Estimates from a network trained on simulations for known or invented materials.

When Ir(001) deposited on rutile-type OsO2(101) is calculated with ML-r²SCAN+rVV10 (remark: this method failed a lab check), the separation work is 3.18 J/m2.
When Cu3Au(111) deposited on ZrO2(101) (tetragonal zirconia type) is calculated with ML-r²SCAN+rVV10 (remark: this method failed a lab check), the separation work is 0.85 J/m2.